formula  symmetry  case  method  remark  result
Sc$_5$Mg$_4$Cu  P4/mmm, No. 123  -  ML-r2SCAN meta-GGA  -  v$_t$ 3.21 km/s
AgCu2AsS4  I-42m  F on Ag's site, in the growth that favours it most  ML-r2SCAN with HSE06 band edges  further charges may be stable  defect formation energy ΔH$_D$,q (q = +1, E$_F$ = E$_V$) 1.14 eV
Ba$_2$La$_3$Zn$_4$  P2$_1$/c, No. 14  -  ML-r2SCAN meta-GGA  -  magnetic moment 0.014 Bohr magnetons per atom
Ca$_3$ZnGa$_2$  P$\bar{3}$m1, No. 164  -  ML-r2SCAN meta-GGA  -  13 component of the elastic stiffness tensor in Voigt notation 13 GPa